Estimates, from a fitted model

# ML-estimated band gap [eV]; ML-estimated bulk modulus [gigapascals]; ML-estimated ε_∞; ML-estimated average atomic volume [Å^3]; ML-estimated Debye temperature [kelvin]
Rb$_{4}$Si$_{19}$O$_{4}$ | 1.3 65 8.6 20.1 412
Cs$_{0.85}$Rb$_{0.15}$GeBi$_{3}$O$_{7}$ | 3.0 51 4.43 17.37 234
KCr(SeO4)2 | 2.9 32 3.16 14.42 316
LuAlHgS4 | 2.7 62 5.7 22.6 223
MoAg$_{2}$Sr$_{5}$Sc$_{2}$O$_{11}$ | 2.6 120 4.45 14.40 381
Co6PS5Cl | 0.74 80 11.1 15.02 347
NbPbO$_{3}$ | 2.4 130 7.1 13.61 327
K$_{2}$HgSbS$_{4}$H | 2.5 18 4.82 25.5 163
SrTe$_{0.7}$Ti$_{0.3}$O$_{3}$ | 3.4 65 4.16 15.28 331
Pd3N4 | 0.8 120 13.1 12.00 324
Na$_{0.85}$Cs$_{0.15}$NdGa$_{4}$Se$_{8}$ | 2.5 35 6.1 25.8 209
Cs$_{1.97}$Rb$_{0.03}$AgSbCl$_{6}$ | 2.7 26 4.01 31.1 166
Ce$_{0.5}$Sm$_{0.5}$O$_{1.9}$ | 3.2 190 5.1 13.60 435
R$\bar{3}$m Cr$_{2}$BaK$_{2}$O$_{8}$ | 2.7 43 3.51 15.69 302
SnCdSb$_{2}$ | 0.09 48 16.9 33.9 197
CuGa0.3In0.7Te2 | 1.1 45 9.7 28.7 203